However they are worded, all statements below give machine-learned estimates of the named method's results, not calculations or measurements. Some random noise has been added.

We consider an interstitial Li atom at an interface site in the Lu (hcp)/Si(001) stack (remark: an idealized interface), for which the ML-r2SCAN segregation energy per atom (most stable interface position minus a position inside the semiconductor) is about -0.97 eV.
For one B atom in place of a host Si atom at the buried interface of Zr5Ge3 (Mn5Si3 type)-covered Si(110) (remark: an idealized interface), we find the ML-r2SCAN bulk-to-interface transfer energy (dopant energy at the best interface site minus that in the semiconductor) to be about -1.1 eV.
What does ML-r2SCAN give for the segregation energy (energy change on moving the dopant from inside the semiconductor to its most stable interface site) of Zn occupying one Si site at the interface that SiGe(001) forms with VGe2 (CrSi2 type) (remark: an idealized interface)? -0.7 eV.
The short answer is that the ML-r2SCAN segregation energy (minimum dopant energy over interface sites minus its energy within the semiconductor) for the Pt2Si (ThH2 type)/Si(110) interface with a single B interstitial (remark: an idealized interface) is -2.7 eV.
ML-r2SCAN puts the interface segregation energy (referenced to the dopant inside the semiconductor, negative if the best interface site attracts it) for the TiPdGe/Si(001) interface with substitutional Te (remark: an idealized interface) at about -2.1 eV.
The segregation energy per dopant atom obtained with ML-r2SCAN for a single Sb atom replacing Si sitting between the Ta2C film and the Si(001) surface (remark: an idealized interface) is -0.9 eV.
Our ML-r2SCAN estimate of the dopant segregation energy (positive if the dopant prefers the semiconductor interior to every interface site) for interstitial B at the amorphous Nb2O5/Si(001) interface (remark: an idealized interface; a learned potential made the glass) is about -4.7 eV.
Method: ML-r2SCAN; property: segregation energy per dopant atom; structure: the Hf_i defect at the Si(001) face beneath a layer of TiPdGe (remark: an idealized interface); value: about -1.53 eV.
Going by ML-r2SCAN, the solute segregation energy (energy with the dopant at its preferred interface site less that with it in the semiconductor) for substitutional Bi placed at the TaSi2-on-Ge(110) interface (remark: an idealized interface) should be about -0.9 eV.
ML-r2SCAN segregation energy (dopant energy at the best interface site minus that inside the semiconductor) for interstitial Sc at an interface site in the Ni3Ge (Cu3Au type)/Ge(001) stack (remark: an idealized interface): about -3.1 eV.
The interface segregation energy (lowest-energy interface site minus semiconductor bulk site) obtained with ML-r2SCAN for the Ni3Si/Ge(001) interface with Bi on a host lattice site (remark: an idealized interface) is about -2.1 eV.
